Formula  Functional  Remark  Predicted optical band gap E<sub>g</sub> from the Tauc plot [eV]
melt-quenched amorphous Zr–Ba–Hf–O–N (30.6 at.% Zr, 3.8 at.% Ba, 3.4 at.% Hf, 42.9 at.% O and 19.3 at.% N)  ML-r2SCAN with HSE06's shift  a learned potential made the glass; this method failed a lab check  3.38